README: all listed values are machine-learned estimates of what the stated method would give and should not be cited as calculations or measurements. Some random noise has been added.

Surrogate r2SCAN | Ir(111) on YF3(111) (β-YF3 structure) with 6.7e14 atoms/cm² of Cl between them (remark: not checked against measurements) | relaxed separation work (lower of the values for leaving the impurity on the film or on the substrate) | about 0.1 J/m2
Q: What is the surrogate r2SCAN+rVV10 interfacial work of separation (both surfaces relaxed, impurity retained by the one that binds it more strongly) for an interface holding O at a coverage of 0.57 ML between Pt(111) and O-ended delafossite-type PtCoO2(0001) (remark: this method has passed no lab check, and failed one on pairs that react)? A: about 0.40 J/m².
Our surrogate r2SCAN estimate of the interfacial work of separation for rock salt-type TaN(001) coated with TiN(001), with B at 3.9 atoms per nm² at the boundary (remark: not checked against measurements) is about 1.89 J/m2.
For the TiN(001)/SiC(110) (zinc blende structure) interface with 1/3 ML of F (remark: not checked against measurements), we find the surrogate r2SCAN work of separation (relaxed, with the impurity staying on whichever surface gives the lower energy) to be 0.94 J/m2.
With the surrogate r2SCAN functional, the relaxed work of separation (cost per unit area of detaching the film, with the impurity on the more favourable face) for bixbyite-type In2O3(110) covered first with 13.8 C atoms per square nanometre and then with Au(001) (remark: not checked against measurements) works out to 0.3 J/m².
For the Au(111)/Mo-ended Mo2B(001) (CuAl2 structure) junction incorporating 0.94 ML of O (remark: this method has passed no lab check, and failed one on pairs that react), surrogate r2SCAN+rVV10 gives the relaxed adhesion energy (work per area to split the interface, minimized over which surface keeps the impurity) as 0.52 J/m².
As for the In(101)/VSi-ended A15-type V3Si(001) boundary decorated with 3.7 C atoms per square nanometre (remark: this method has passed no lab check, and failed one on pairs that react), the impurity-modified work of separation with surrogate r2SCAN+rVV10 comes out at 1.9 J/m².
[surrogate r2SCAN+rVV10] The work of separation (relaxed, with the impurity staying on whichever surface gives the lower energy) for K(110) on rhombohedral perovskite-type LaAlO3(11-20) with Cl at 8.2 atoms per nm² between them (remark: this method failed a lab check: a work of adhesion's change between two substrates) is 0.7 J/m2.
System: the Zr(0001)/Sc2O3(110) (bixbyite structure) interface after the addition of 5.1e14 atoms/cm² of N (remark: this method failed a lab check: a work of adhesion's change between two substrates); functional: surrogate r2SCAN+rVV10; impurity-modified work of separation: 2.14 J/m².
As for a film of Mo(110) on Y2Si2O7(110) (thortveitite structure) with 1.0e15 P atoms per square centimetre at the interface (remark: this method failed a lab check: a work of adhesion's change between two substrates), the relaxed work of separation (cost per unit area of detaching the film, with the impurity on the more favourable face) with surrogate r2SCAN+rVV10 comes out at 0.8 J/m2.
At the surrogate r2SCAN+rVV10 level, the work of separation after relaxation for an interface holding O at a coverage of 1.00 ML between W(110) and rock salt-type ZrC(001) (remark: this method has passed no lab check, and failed one on pairs that react) is about 1.1 J/m2.
In this work, the interfacial work of separation (both surfaces relaxed, impurity retained by the one that binds it more strongly) for RuAl(110) deposited over B at 6.0 atoms per nm² on fluorite-type CaF2(110) (remark: this method failed a lab check: a work of adhesion's change between two substrates) at the surrogate r2SCAN+rVV10 level is about 1.0 J/m².
We report the surrogate r2SCAN+rVV10 relaxed separation work (lower of the values for leaving the impurity on the film or on the substrate) for a film of Au(111) on Mo-ended CuAl2-type Mo2B(001) with C impurities at 3.3e14 cm⁻² at the interface (remark: this method has passed no lab check, and failed one on pairs that react) as about 2.9 J/m².
With exchange and correlation described by surrogate r2SCAN, the interfacial work of separation (both surfaces relaxed, impurity retained by the one that binds it more strongly) for the Ag(001)/rutile-type IrO2(100) junction incorporating a sheet density of 1.3e15 S atoms per cm² (remark: not checked against measurements) is 0.9 J/m².
The surrogate r2SCAN+rVV10 relaxed separation work for Al3Sc(111) on TiSi2(111) (C49 structure) with 2/3 ML of N where the two meet (remark: this method has passed no lab check, and failed one on pairs that react) is about 1.4 J/m².
Note on the Pd(001)-on-tugarinovite-type MoO2(100) interface carrying O at a dose of 1.3e15 cm^-2 (remark: not checked against measurements): impurity-modified work of separation with surrogate r2SCAN is 1.98 J/m2.
For an overlayer of RuAl(110) on MoB2(10-14) (rhombohedral MoB2 structure) with 12.8 atoms/nm² of Ti at the buried interface (remark: not checked against measurements), the work of adhesion (energy per area to part the interface into relaxed surfaces, leaving the impurity where the energy is lower) at the surrogate r2SCAN level of theory is 4.5 J/m².
